Compound, Space group, Case, Method, Result
CrSiAsO, "Pmc2₁, no. 26", -, ML-DFT-r2SCAN, estimated band gap 0.00 eV
diamond(110) with a Ru overlayer, -, -, ML-DFT-r2SCAN, interface energy 4.33 J/m²
NaAlSe₂, "I4̄2d, no. 122", "vacancy-mediated Na self-diffusion, ion charge: 1, path: the easiest", ML-r²SCAN on a learned potential's paths, migration barrier 0.23 eV
monolayer InSe/IrO₂(110) interface, -, -, ML-r²SCAN+rVV10, unrelaxed work of separation 0.65 J/m²